# Predictions of a model fitted to DFT for known or invented materials (not calculations)

[ML-r2SCAN] MgPd3Sc2 (space group P4/mmm, no. 123): estimated Eg = 0.00 eV
[ML-r2SCAN] a-SiO2/a-HfO2 interface with W–Y oxide interlayer (cation ratio 75:25) (remark: a learned potential made the glass; this method failed a lab check; the HfO2 is largely crystalline): gate threshold voltage shift = -0.220 V
[ML-r2SCAN+rVV10] Mg3Cd5Sb8 (space group P1): hole effective mass mp* = 0.48 m_0
[ML-r2SCAN+rVV10] TaN(100)/monolayer α-In2Se3 (octahedral In down) contact: Wad (unrelaxed) = 2.91 J m-2
[ML-r2SCAN+rVV10] CoAl(110) [Pm-3m] on Bi2MgO6(100) [P42/mnm] (remark: this method failed a lab check): work of separation = 4.61 J m-2
[ML-r2SCAN] O4PbTa2 (space group Fd-3m, no. 227), (311) facet: work function φ = 3.57 eV
[ML-DD-RSH-CAM] BeCd4S2Te6Zn3 (space group Pc, no. 7), Cd vacancy (remark: further charges may be stable): charge-state transition level (0/1+) referenced to the VBM = 0.18 eV
[ML-HSE06] CeNa2O3 (space group C2/c, no. 15), O vacancy (remark: further charges may be stable): charge-state transition level (0/1+) referenced to the VBM = 3.42 eV
[ML-r2SCAN+rVV10] Td-WTe2/monolayer PdSe2 contact: Wad (unrelaxed) = 0.28 J m-2
[ML-r2SCAN+rVV10] amorphous boron gallium tin indium oxide (B0.67Ga0.14Sn0.1In0.09O1.55) (remark: a learned potential made the glass): Young's modulus of elasticity = 59 GPa
[ML-r2SCAN+rVV10 with HSE06 band edges] Pt(111) on ZnTiO3(10−14) (ilmenite structure): n-SBH = 2.04 eV
[ML-r2SCAN] CFeTa (space group Cmcm, no. 63): bulk elastic modulus = 235 GPa